Estimates for ideal, clean interfaces

At the ML-predicted r2SCAN+rVV10 level, I41/amd Sn(100) on Fm-3m Co(100) shows a work of separation of 2.93 J/m².
According to ML-predicted r2SCAN+rVV10, P4/mmm TiAl(101) on Fd-3m CoCr2O4(111) (remark: this method failed a lab check: work of separation) has a work of separation of 3.04 J/m².
According to ML-predicted r2SCAN+rVV10, Fm-3m LaS(100) on Pm-3m BaSnO3(100) (remark: this method failed a lab check: work of separation) has a work of separation of 2.74 J/m².
According to ML-predicted r2SCAN+rVV10, cubic YAg(110) covered by cubic Nb3Pt(100) has a work of separation of 3.47 J/m².
According to ML-predicted r2SCAN+rVV10, Pm-3m TbZn(110) on Cmcm LaRh(010) has a work of separation of 1.7 J/m².
At the ML-predicted r2SCAN+rVV10 level, orthorhombic GdScO3(100) covered by cubic Li2O(111) shows a work of separation of 0.92 J/m².
According to ML-predicted r2SCAN+rVV10, cubic CoAl2O4(100) covered by orthorhombic SrSnO3(010) has a work of separation of 2.46 J/m².
At the ML-predicted r2SCAN+rVV10 level, Im-3m V(110) on P43212 ZnP2(001) (remark: this method failed a lab check: work of separation) shows a work of separation of 2.47 J/m².
According to ML-predicted r2SCAN+rVV10, SiO2(001) (P4_12_12) covered by cubic GaAs(100) has a work of separation of 1.43 J/m².
According to ML-predicted r2SCAN+rVV10, tetragonal W2B(211) covered by cubic ThP(100) has a work of separation of 3.07 J/m².
At the ML-predicted r2SCAN+rVV10 level, cubic Ti3AlN(100) covered by tetragonal MoSi2(101) shows a work of separation of 3.25 J/m².
At the ML-predicted r2SCAN+rVV10 level, orthorhombic VB(010) covered by TaN(10-11) (P-6m2) shows a work of separation of 4.6 J/m².
At the ML-predicted r2SCAN+rVV10 level, tetragonal Ag2ZnSnS4(001) covered by tetragonal SnO(001) shows a work of separation of 0.64 J/m².
According to ML-predicted r2SCAN+rVV10, Fd-3m ZrW2(100) on P63/mmc TiSe(10-10) has a work of separation of 2.98 J/m².
According to ML-predicted r2SCAN+rVV10, rhombohedral CaSnF6(01-12) covered by cubic CoAl(110) (remark: this method failed a lab check: work of separation) has a work of separation of 0.55 J/m².
According to ML-predicted r2SCAN+rVV10, P63/mmc Ti2InN(0001) on Cmcm SrSn(111) has a work of separation of 2.45 J/m².